Machine-learning estimates, not calculations

ML-HSE06 predicts that an O interstitial beside Lu in place of one Hf atom in HfO2 [Pca21] (remark: shallow levels aren't counted) has a position of the +2/+1 level above the VBM of 0.52 eV.
ML-HSE06 gives P in place of one Si atom next to a Co atom at an interstitial site in 4H-SiC [P63mc] (remark: shallow levels aren't counted) a transition level above valence band (+3/+2) of 0 eV.
ML-predicted HSE06 predicts that the S_Te–V_Te complex, q = +2 in CdTe [F-43m] (zinc-blende) has a long-range migration barrier of 1.13 eV.
ML-predicted HSE06 gives a single Co interstitial and a single Sn atom replacing Al side by side in corundum (Al2O3) a binding energy (positive if they attract) (Sn_Al(+1) + Co_i(+1) → Sn_Al–Co_i(+2)) of -0.36 eV.